Compound; Symmetry; System; Functional; Remark; Result
ReNd2O5; P4/n; at 300 K; ML-r²SCAN; -; κL 4.4 W/m-K
GaCaO2Cl; C2/m; -; ML-r2SCAN+U; -; high-frequency edge of the phonon DOS 722 cm⁻¹
Y2Hf18SnSb6; Cm; -; ML-r²SCAN; -; single-crystal elastic constant C12 80 GPa
amorphous Zn-Ba-P-Pb-O (cation ratio Zn:Ba:P:Pb = 53:22:18:7); -; -; ML-r2SCAN+rVV10; a learned potential made the glass; mean cationic coordination number ⟨CN⟩ 4.83